ML-r2SCAN+rVV10 with HSE06 band edges gives zinc telluride (111)B on top of magnesium antimonide (10-11), lattice match 2 a hole barrier from ZnTe into Mg3Sb2 of -0.62 eV.
ML-r2SCAN+rVV10 with HSE06 band edges predicts that LaSb5O12(10-11) on top of magnesium germanide (110) has a hole barrier from LaSb5O12 into Mg2Ge of -3.62 eV.